Approximate values: calculated results with some random noise added.

Approximate r2SCAN+rVV10 with HSE06 band edges CBM of the film relative to the substrate for a hexagonal BaAgSb(101̄0)/monoclinic La₂SiO₅(010) stack: about -2.2 eV.
Checked the approximate r2SCAN+rVV10 with HSE06 band edges CBM of the film relative to the substrate for a SiC(100) [F4̄3m]/tetragonal SrS₂(001) stack and got -1.16 eV.
The approximate r2SCAN+rVV10 with HSE06 band edges value of the CBM of the film relative to the substrate for a hexagonal CdSe(101̄0)/tetragonal Ba₂ZrO₄(001) stack is -1.6 eV.
The value we adopt for the approximate r2SCAN+rVV10 with HSE06 band edges CBM of the film relative to the substrate of a tetragonal PbTiO₃(100)/orthorhombic Sb₂S₃(101) stack is 0.2 eV.
With approximate r2SCAN+rVV10 with HSE06 band edges, the CBM of the film relative to the substrate for Fm-3m HfO2(110) on I41/a CaMoO4(001) is about 1.83 eV.
Within approximate r2SCAN+rVV10 with HSE06 band edges, the CBM of the film relative to the substrate for a rhombohedral AgScO₂(0001)/cubic BN(110) stack comes to about -0.02 eV.
At the approximate r2SCAN+rVV10 with HSE06 band edges level, the CBM of the film relative to the substrate for Fm-3m SrF2(110) on Pmc21 AlInN2(100) [wurtzite (11-20)] is about 2.57 eV.
Here the CBM of the film relative to the substrate for a cubic Sc₂O₃(100)/cubic CaO(100) stack is given by approximate r2SCAN+rVV10 with HSE06 band edges as -0.4 eV.
The short answer is that the approximate r2SCAN+rVV10 with HSE06 band edges CBM of the film relative to the substrate for F-43m AlP(110) on Pnma YF3(010) is -2.2 eV.
Note on a trigonal HfS₂(0001)/orthorhombic SiS₂(100) stack: CBM of the film relative to the substrate with approximate r2SCAN+rVV10 with HSE06 band edges is -1.67 eV.
The short answer is that the approximate r2SCAN+rVV10 with HSE06 band edges CBM of the film relative to the substrate for a rhombohedral RbYS₂(0001)/orthorhombic RuAl₂(001) stack is about 1.89 eV.
The value we adopt for the approximate r2SCAN+rVV10 with HSE06 band edges CBM of the film relative to the substrate of an orthorhombic AgCuS(010)/tetragonal CuBS₂(110) stack is -0.98 eV.
The approximate r2SCAN+rVV10 with HSE06 band edges data give the CBM of the film relative to the substrate for Pm-3m Ca3BiN(110) on Pnma LaYO3(100) as -1.16 eV.
For an orthorhombic Bi₂S₃(100)/tetragonal BaSrTi₂O₆(100) [perovskite (110)] stack, the CBM of the film relative to the substrate at the approximate r2SCAN+rVV10 with HSE06 band edges level of theory is about -0.6 eV.
Approximate r2SCAN+rVV10 with HSE06 band edges predicts the CBM of the film relative to the substrate for a cubic BeS(110)/tetragonal CuInS₂(101) stack to be 1.04 eV.
Modelling F-43m ZnS(110) on Pnma LaAsTe(001) with approximate r2SCAN+rVV10 with HSE06 band edges, one finds that the CBM of the film relative to the substrate is about 0.89 eV.
